Estimates, from a fitted model

For each compound: ML-estimated electron effective mass m_e* [m₀]; ML-estimated bulk modulus [gigapascals]; ML-estimated thermal conductivity κ [W/mK]
Ti2FeNa2O6 is 3.33, 117, 2.2
P21/c Na3AlAs2 is 0.204, 29.0, 1.6
Dy2Se3 is 0.462, 71, 1.5
Fd-3m Cd1.45In1.089Gd0.011Ce0.45O4 is 1.48, 145, 2.7
Pb0.94Eu0.06Te is 0.069, 40.9, 1.6
Hg2Rb3Cs2Sb3 is 0.307, 15.3, 0.45
rhombohedral Bi2S2.4Te0.6 (R-3m) is 0.142, 40.5, 0.9
PdCl is 1.29, 35.2, 5.7
Ca2.4Ce1.6Bi3 is 1.08, 44.7, 1.3
Ge7O5 is 0.56, 40.3, 3.8
Zn0.73Cd0.27Se is 0.132, 61, 3.8
PbCl is 0.383, 26.6, 8
CuF is 0.68, 62, 2.3
SbAg3Se3 is 0.376, 26.4, 0.26
PtSe1.98S0.02 is 0.241, 48.9, 5.0
GdYbTe3 is 1.00, 45.7, 0.9
Pb0.73Sn0.27Se is 0.0485, 51, 1.3
BeAs2Si is 0.378, 87, 63
cubic Zn2Si (Fm-3m) is 0.294, 77, 12
Rh2Se3 is 0.68, 119, 4.0
Y5AgS8 is 0.77, 74, 1.9
Al4In2Cu2S11 is 0.383, 62, 1.6
Bi2ScIO4 is 0.249, 77, 1.4
As4Ba9Se15 is 0.64, 30.3, 0.8